Estimates, from a fitted model

For each compound: ML-estimated ΔH_f [eV per atom]; ML-estimated heat conductivity [W m⁻¹ K⁻¹]; ML-estimated characteristic Debye temperature [K]
V6Sc 0.01 16 358
Li17Ge4 -0.33 3.2 415
HoGdO3 -3.86 2.4 399
Fe3Co2Si -0.27 40 480
Ta2Zn6Ge3Bi2O20 -1.99 1.3 368
Er3Hg2 -0.49 12 180
Ba4Ti3IrO12 -3.04 1.6 396
Sr0.8Ca0.2H2 -0.60 3.1 390
ScOs2.51Si1.49 -0.64 16 376
HoBrO -3.29 3.4 234
CoBr3 (space group C2/m) -0.60 1.3 145
TaBr4 -1.04 1.1 127
Pr5Fe2Ir6 -0.50 4.7 181
GdMnBe5Ni5 -0.32 21 444
ErMo2 -0.01 24 271
RbNbS3 -1.24 0.8 217
KMg13 0.01 47 378
CaBi2Cl8 -1.47 0.58 165
Zr5Bi3 -0.58 3.2 198
GaIO -1.47 3.5 199
Ce0.9Sr0.1CoO3 -2.68 4.6 427
Lu2Zr2O7 -3.80 1.8 500
ErPt -1.20 30 210
P12Sc -0.29 5.0 392